Machine-learning estimates, not calculations

| compound | theory | interface separation energy [J/m²] |
|---|---|---|
| cubic ZnS(111)B/trigonal HfSe2(0001) | estimated r2SCAN+rVV10 | 0.33 |
| rhombohedral RbSmO2(0001)/orthorhombic K2S3(110) | estimated r2SCAN+rVV10 | 0.43 |
| rhombohedral GaF3(01-12)/antiperovskite K3AuO(110) | estimated r2SCAN+rVV10 | 0.76 |
| cubic Ti2C(111)/cubic TbHg(111) | estimated r2SCAN+rVV10 | 3.16 |